Approximate values from a learned model for real and hypothetical materials:

Within ML-r²SCAN, Sr2ZnSeO2 [P3m1] is found to have an electron mass (along c) of 0.41 m_e.